Machine-learning estimates for real and hypothetical materials (not simulated directly):

At the ML-r²SCAN with HSE06 band edges level, La₃Sn₇ deposited on 4H-SiC(0001) (remark: this method failed a lab check) shows an n-SBH of 1.29 eV. According to ML-r²SCAN with HSE06 band edges, ZrSb₃ deposited on 6H-SiC(0001̄) (remark: this method failed a lab check) has an n-SBH of 1.46 eV. At the ML-r²SCAN with HSE06 band edges level, Y₂In deposited on GaAs(110) (remark: this method failed a lab check) shows an n-SBH of 0.46 eV. According to ML-r²SCAN with HSE06 band edges, CrB deposited on SiGe(110) (remark: this method failed a lab check) has an n-SBH of 0.62 eV. At the ML-r²SCAN with HSE06 band edges level, NbC on Si(110), with segregated Cl (remark: this method failed a lab check) shows an n-SBH of 0.30 eV. According to ML-r²SCAN with HSE06 band edges, Os deposited on AlN(0001̄) (remark: this method failed a lab check) has an n-SBH of 2.98 eV. At the ML-r²SCAN with HSE06 band edges level, ScH₂ deposited on Si(111) (remark: this method failed a lab check) shows an n-SBH of 0.23 eV. According to ML-r²SCAN with HSE06 band edges, PdAs2 on AlGaSb2(001) (remark: this method failed a lab check) has an n-SBH of 0.62 eV. According to ML-r²SCAN with HSE06 band edges, ZrGe₂ deposited on N-terminated diamond(110) (remark: this method failed a lab check) has an n-SBH of 2.70 eV. According to ML-r²SCAN with HSE06 band edges, Ti₂Ga deposited on ZnTe(001) (remark: this method failed a lab check) has an n-SBH of 1.31 eV. At the ML-r²SCAN with HSE06 band edges level, ZrCr₂ deposited on AlN(101̄0) (remark: this method failed a lab check) shows an n-SBH of 2.54 eV. At the ML-r²SCAN with HSE06 band edges level, MgB2 on GaSb(001) (remark: this method failed a lab check) shows an n-SBH of 0.26 eV. According to ML-r²SCAN with HSE06 band edges, Ti₂AlC deposited on 4H-SiC(0001) (remark: this method failed a lab check) has an n-SBH of 0.99 eV. At the ML-r²SCAN with HSE06 band edges level, AuCu₃ deposited on 6H-SiC(0001) (remark: this method failed a lab check) shows an n-SBH of 1.37 eV. At the ML-r²SCAN with HSE06 band edges level, PtIn₂ deposited on ZnS(110) (remark: this method failed a lab check) shows an n-SBH of 1.64 eV. According to ML-r²SCAN with HSE06 band edges, ScPt on diamond(001) (remark: this method failed a lab check) has an n-SBH of 4.37 eV. At the ML-r²SCAN with HSE06 band edges level, ZrRh₃ deposited on c-BN(110) (remark: this method failed a lab check) shows an n-SBH of 2.97 eV. According to ML-r²SCAN with HSE06 band edges, TiN deposited on Si(100) (remark: this method failed a lab check) has an n-SBH of 0.59 eV. At the ML-r²SCAN with HSE06 band edges level, ErGa2 on Si(110) (remark: this method failed a lab check; 4f levels left out) shows an n-SBH of 0.43 eV. According to ML-r²SCAN with HSE06 band edges, MgGa₂ deposited on 3C-SiC(100) (remark: this method failed a lab check) has an n-SBH of 0.38 eV. According to ML-r²SCAN with HSE06 band edges, LaH₂ deposited on 6H-SiC(0001̄) (remark: this method failed a lab check) has an n-SBH of 1.94 eV. At the ML-r²SCAN with HSE06 band edges level, MoIr3 on AlGaAs2(110) (remark: this method failed a lab check) shows an n-SBH of 0.72 eV. According to ML-r²SCAN with HSE06 band edges, La₃Sn₇ deposited on AlGaN₂(0001) (remark: this method failed a lab check) has an n-SBH of 1.52 eV. At the ML-r²SCAN with HSE06 band edges level, ZrIr₂ deposited on ZnO(0001̄) (remark: this method failed a lab check) shows an n-SBH of 0.15 eV.